Rough figures, taken from calculations and perturbed at random

A Bi–vacancy defect pair (BiGe–VGe) in α-Ge was studied in approximate HSE06 hybrid DFT, where its binding energy Eb (energy cost of separating the pair) for Fermi energy at the conduction band edge equals 1.97 eV.

Within approximate HSE06 hybrid DFT, a Zn–H defect pair (Zn_Ga–H_i) in InGaZnO4 [P2/m] (ordered alloy) is found to have a binding energy Eb (energy cost of separating the pair) for Fermi energy at the valence band edge of 0.61 eV.

An Al–Al defect pair (AlSi–AlSi) in HfSiO4 [I41/amd] was studied in approximate HSE06 hybrid DFT (remark: the host may rearrange around Al_Si–Al_Si(+2); the host may rearrange around Al_Si–Al_Si(+1)), where its ε(+/2+) − Ev equals -0.34 eV.

Within approximate HSE06 hybrid DFT, a Hf–Si defect pair (HfY–SiY) in cubic Y2O3 is found to have an ε(2-/-) − Ev of 5.24 eV.

Within approximate HSE06 hybrid DFT, a vacancy–F defect pair (Vac_In–F_i) in cubic In2O3 (remark: v_In–F_i(0) can rearrange into a lower defect; the host may rearrange around v_In–F_i(0); v_In–F_i can rearrange into a lower defect; F_i can rearrange into a lower defect) is found to have a binding energy Eb (energy cost of separating the pair) for neutral defects of 1.21 eV.

Within approximate HSE06 hybrid DFT, a Mg–Sr defect pair (MgHf–SrHf) in HfZrO4 [Pc] (ordered alloy) (remark: the host may rearrange around Mg_Hf–Sr_Hf(-2)) is found to have a binding energy Eb (energy cost of separating the pair) for (Mg_Hf–Sr_Hf)²⁻ formed from Mg_Hf²⁻ + Sr_Hf⁰ of 1.31 eV.

Within approximate HSE06 hybrid DFT, a H–H defect pair (H_i–H_i) in monoclinic ZrO2 [P21/c] is found to have a binding energy Eb (energy cost of separating the pair) for (H_i–H_i)²⁻ formed from H_i⁻ + H_i⁻ of -0.15 eV.

Within approximate HSE06 hybrid DFT, a N–Zn defect pair (NO–ZnAl) in sapphire (Al2O3) is found to have an ε(-/0) − Ev of 2.47 eV.

Within approximate r2SCAN meta-GGA, migration of the Cr interstitial in SiGe [F-43m] (ordered zinc-blende, q=+1, unpaired electrons: 5) is found to have a migration barrier in all three dimensions of 0.29 eV.

Within approximate HSE06 hybrid DFT, an In–H defect pair (In_Ga–H_i) in wurtzite GaN is found to have a binding energy Eb (energy cost of separating the pair) for Fermi energy at the conduction band edge of -0.12 eV.

A S–H defect pair (S_As–H_i) in CuAu-I ordered InGaAs2 [P-4m2] (ordered alloy) was studied in approximate HSE06 hybrid DFT, where its binding energy Eb (energy cost of separating the pair) for neutral defects equals 0.01 eV.

A Te–H defect pair (Te_Si–H_i) in Si-I was studied in approximate HSE06 hybrid DFT, where its binding energy Eb (energy cost of separating the pair) for neutral defects equals 2.14 eV.

The O–vacancy pair moving on the N sublattice in BN [P63/mmc] (hexagonal, q=+2) was studied in approximate HSE06 hybrid DFT (remark: The guest and the vacancy have formal charges of one sign, so they may repel, and be kept together only by the definition; At the highest saddle the closed shell isn't the lowest electronic state), where its E_mig within the (0 0 1) plane equals 6.32 eV.

Within approximate HSE06 hybrid DFT, a C–P defect pair (CO–PSi) in alpha-quartz SiO2 [P3221] (remark: C_O–P_Si(-1) is lower with its parts further apart; C_O–P_Si(-3) has rearranged away from the named sites; the host may rearrange around C_O–P_Si(-3); C_O–P_Si(-3) may not be converged; at or just beyond a band edge in HSE06) is found to have an ε(3-/-) − Ev of 7.5 eV.

N on O's site in HfO2 [Pca21] was studied in approximate HSE06 hybrid DFT, where its ε(0/+) − Ev equals 1.65 eV.

Within approximate HSE06 hybrid DFT, migration of the N interstitial in BAs [F-43m] (zinc-blende, q=+1) is found to have a migration barrier in all three dimensions of 1.24 eV.